Q: What does ML-r2SCAN+rVV10 give for P4/mmm MnGa(001) on Cmcm CrB(111) (remark: this method failed a lab check)?
A: The work of separation is 4.30 J/m².

Task: estimate the ML-r2SCAN+rVV10 result for melt-quenched amorphous sodium tantalum lanthanum oxide (Ta/(Na+Ta+La) = 0.13, La/(Na+Ta+La) = 0.05) (remark: a learned potential made the glass).
Answer: density 4.13 g/cm³

Q: What does ML-r2SCAN+rVV10 with HSE06 band edges give for cubic FeRh(110)/tetragonal MnF2(100) (remark: this method failed a lab check)?
A: The electron barrier is 2.71 eV.

Q: What does ML-r2SCAN+rVV10 give for melt-quenched amorphous Ge–Te–S (3 at.% Ge, 49 at.% Te and 48 at.% S) (remark: a learned potential made the glass)?
A: The density is 4.31 g/cm³.

Task: estimate the ML-r2SCAN result for the (010) face of BiPbCs2 (space group Pbcm).
Answer: work function 1.47 eV

Q: What does ML-r2SCAN give for the (001) face of Cu3Co2La (space group Cmcm)?
A: The surface energy is 1.48 J/m2.

Q: What does ML-r2SCAN give for TiK4O4 (space group P4_2/n)?
A: The electronic permittivity by r2SCAN is 2.67.

Task: estimate the ML-r2SCAN result for MnZr2Sc3 (space group Immm).
Answer: energy of formation 0.04 eV/atom

Task: estimate the ML-r2SCAN result for the (100) surface of RbMn (space group Fm-3m).
Answer: ionization energy 2.08 eV

Q: What does ML-r2SCAN+rVV10 with HSE06 band edges give for tetragonal Ba2SnO4(001) on α-CdP2(100)?
A: The valence offset (film less substrate) is -1.76 eV.

Task: estimate the ML-r2SCAN result for Mg3Rh2PdY2La (space group Amm2).
Answer: shear modulus 28.4 GPa

Task: estimate the ML-r2SCAN with HSE06's shift result for melt-quenched amorphous lanthanum niobium silicon oxide (Nb/(La+Nb+Si) = 0.15, Si/(La+Nb+Si) = 0.11) (remark: a learned potential made the glass; this method failed a lab check).
Answer: estimated Tauc gap 4.76 eV